Estimates, from a fitted model

For each compound: ML-estimated Young's modulus [GPa]; ML-estimated atomic volume Ω [Å³ per atom]; ML-estimated rigidity [GPa]
HfTa$_4$B$_5$ = 505 11.48 215
Ce$_3$In$_{0.02}$Al$_{0.98}$N$_{0.95}$ = 102 24.5 40.3
Se$_{0.81}$W$_{0.19}$ = 34.1 25.0 13.4
Pb0.93Al0.07 = 26.0 29.9 9.3
AgSmO$_2$ = 81 17.61 29.6
TbNbTaAlZrC$_5$ = 331 12.44 138
Mg$_3$AlO = 100 16.00 39.1
Li$_2$HgSnSe$_4$ = 34.9 25.7 13.5
Ca$_2$Mn$_6$Ge$_3$C$_4$ = 154 13.50 62
La$_{0.21}$Ho$_{2.79}$NbO$_7$ (C222$_1$) = 193 13.32 77
Ca$_2$ScSbS$_6$ = 65 22.8 26.0
Pd$_3$Sn$_4$ = 103 20.2 35.8
Cs$_2$HgS$_2$(H$_2$O)$_2$ = 18.7 19.88 7.3
Re$_{0.49}$Os$_{0.51}$ (P6$_3$/mmc) = 583 14.22 233
Zr$_4$VGe$_4$N = 244 16.43 97
Ti0.9Ta0.1C = 471 10.54 197
Mn$_{13}$Cd$_{126}$ = 52 20.7 18.4
Ti$_{0.9}$W$_{0.1}$C = 480 10.42 201
ErEu0.6Sr0.4 = 29.8 40.2 12.5
TaSbCr2O8 (P42/mnm) = 287 10.74 115
SiPd2S = 98 15.64 35.5
Zr$_7$As$_3$Nb$_3$Ti$_7$ = 166 18.76 61
Ta$_3$Ga$_2$N = 276 14.35 108
Pt0.72Rh0.28 = 224 14.71 85
Hf$_{0.78}$Nb$_{0.22}$B$_2$ = 542 9.65 238
PtAu = 139 15.83 51
TaVTi = 106 16.69 40.0
LaFe$_4$Sb$_6$As$_6$ = 171 19.66 73
Rh0.95Ir0.05 = 378 13.79 153
Ni$_2$Sn = 138 13.53 49.5
LiF$_{12}$ = 14.3 13.82 5.7
Zr$_2$AlO = 200 15.92 79